Estimates for ideal, clean interfaces

According to ML-r2SCAN+rVV10, a PdCoO2 (01-12) [R-3m]/NbIr3 (110) [Pm-3m] junction has a W_sep of 3.23 J/m2.

According to ML-r2SCAN+rVV10, P63/mmc Lu(10-10) on Pm-3m TiIr3(110) has a W_sep of 5.32 J/m2.

According to ML-r2SCAN+rVV10, a V6C5 (0001) [P3_112]/Ti3SiC2 (0001) [P6_3/mmc] junction has a W_sep of 5.93 J/m2.

At the ML-r2SCAN+rVV10 level, a ThRh3 (100) [Pm-3m]/TaSi2 (0001) [P6_422] junction shows a W_sep of 5.52 J/m2.

At the ML-r2SCAN+rVV10 level, a Ti (10-10) [P6_3/mmc]/SrZnF4 (001) [I4_1/a] junction (remark: this method failed a lab check: work of separation) shows a W_sep of 1.71 J/m2.

According to ML-r2SCAN+rVV10, Fm-3m CeO2(110) on C2/m Al2O3(100) has a W_sep of 1.13 J/m2.

According to ML-r2SCAN+rVV10, a LaOF (100) [P4/nmm]/Cu3TaSe4 (110) [P-43m] junction has a W_sep of 0.92 J/m2.

According to ML-r2SCAN+rVV10, a K2Se3 (110) [Cmc2_1]/Se (10-10) [P3_121] junction has a W_sep of 0.27 J/m2.